La2ZrGeO6 in P21/c by ML-HSE06 → high-frequency relative permittivity 4.86
Hg5CaAs in P4/mmm, No. 123 by ML-r2SCAN → shear modulus 11.4 GPa